Estimates, from a fitted model

Each compound, then its ML-estimated Debye temperature [K]
ErGe2C = 313
PbTaTe2 = 129
SrSb2 = 203
Sn0.7Si0.3As = 238
Pt0.2Zr0.8 = 238
Cs3AgAl4Se8 = 148
Al20Mo4Se = 481
VPdSe3 = 178
CeNi2B2N = 468
Er4Fe0.67Ga9.6Ge2.4 (Im-3m) = 302
GdMgCuTe3 = 199
ZnCo2 = 389
Si8H6CrO4 = 393
TlBTe3 = 132
Cu2.96Ag0.04SbSe4 = 237
Dy3Cu4Pb4 = 229
CaLaORu = 242
LaAlB = 388
YbSi2Pt2 = 226
SmPRh = 280
Co0.12Fe1.88CrGa = 415
KSn2N2 = 287
LaIrAl4W2 = 320
PtGe1.84Br0.16 = 233